ML-r2SCAN+rVV10 with HSE06 band edges gives a SrS(100)/Li2O(111) junction a VBO (SrS − Li2O) of 0.49 eV.
ML-r2SCAN meta-GGA gives Ce3Cu3Sb4 [I-43d] an estimated band gap E_g of 0.22 eV.
ML-r2SCAN and r2SCAN+rVV10 predicts that Zr7BTe7Se15 [P1] has a low-frequency dielectric constant of 13.6.
ML-r2SCAN+rVV10 with HSE06 band edges predicts that S on As's site in In2AsP [R3m] (remark: further charges may be stable) has a (1+/0) CTL above the VBM of 0.84 eV.
ML-r2SCAN meta-GGA predicts that a film of Bi3Ba on a-HfO2 (remark: a learned potential made the glass) has a work per unit area to separate the interface without relaxation of 1.40 J/m^2.
ML-r2SCAN+rVV10 with HSE06 band edges predicts that Li on Zn's site in Cd7ZnTe8 [F-43m] (remark: further charges may be stable) has a (0/1-) CTL above the VBM of 0.06 eV.
ML-HSE06 hybrid DFT predicts that V_O^{×} in Sr3W2TeO12 [P2/c] (O-rich conditions) has a formation energy E_f of 1.86 eV.
ML-HSE06 + spin-orbit coupling predicts that Zn0.8125Mg0.1875Se/InAs0.375P0.625 on InAs0.5625P0.4375(001) (remark: this method failed a lab check) has a CBO (InAs0.375P0.625 − Zn0.8125Mg0.1875Se) of -0.52 eV.